This document contains no calculations or measurements, only machine-learned estimates of what each named method would give. Some random noise has been added.

At the ML-predicted r2SCAN level, the relaxed work of separation for Cu(001) on V-ended 211 MAX-type V2AlC(0001) with Mg impurities at 1.3e15 cm⁻² where the two meet (remark: not checked against measurements) is about 2.5 J/m2.
Question: For TiN(001) on Hf-ended SrHfO3(101) (orthorhombic perovskite structure) with 9.0e14 atoms/cm² of P between them (remark: this method failed a lab check: a work of adhesion's change between two substrates), what is the relaxed film-substrate work of separation in ML-predicted r2SCAN+rVV10? Answer: 0.90 J/m².
[ML-predicted r2SCAN+rVV10] The relaxed interfacial work of separation for Ag(111)/CuAl2-type Ni2B(112) with B at 1/3 monolayer coverage between film and substrate (remark: this method has passed no lab check, and failed one on pairs that react) is about 2.7 J/m2.
Within ML-predicted r2SCAN, the film-substrate work of separation (including relaxation, with the impurity remaining on the surface where it is more stable) for the Pt(111)/MgO(110) (rock salt structure) junction incorporating an amount of Cl equivalent to 3/4 ML (remark: not checked against measurements) comes to 0.7 J/m².
With exchange and correlation described by ML-predicted r2SCAN+rVV10, the interfacial work of separation for Ag(001) on PtCoO2(01-12) (delafossite structure) with 11.6 atoms/nm² of B between them (remark: this method has passed no lab check, and failed one on pairs that react) is about 1.4 J/m².
Applied to In(101) on VC(110) (rock salt structure) with Cl at 0.81 monolayer coverage where the two meet (remark: this method has passed no lab check, and failed one on pairs that react), ML-predicted r2SCAN+rVV10 gives the film-substrate work of separation (including relaxation, with the impurity remaining on the surface where it is more stable) as about 0.7 J/m2.
The work of separation (relaxed separated slabs minus the joined interface, per unit area, with the impurity on its preferred side) obtained with ML-predicted r2SCAN for the interface between Pd(001) and Al2O3(11-20) (corundum structure) containing a sheet density of 9.8e14 S atoms per cm² (remark: not checked against measurements) is 0.1 J/m2.
Question: For Ti-ended PbTiO3(100) (tetragonal perovskite structure) coated with Mo(110), with N impurities at 7.7e14 cm⁻² at the boundary (remark: this method failed a lab check: a work of adhesion's change between two substrates), what is the relaxed interfacial work of separation in ML-predicted r2SCAN+rVV10? Answer: 1.46 J/m2.
Estimated film-substrate work of separation (including relaxation, with the impurity remaining on the surface where it is more stable) for Ni(001) on zinc blende-type SiC(110) with 9.3e14 N atoms per square centimetre where the two meet (remark: this method failed its lab check) (ML-predicted r2SCAN+rVV10): 2.47 J/m².
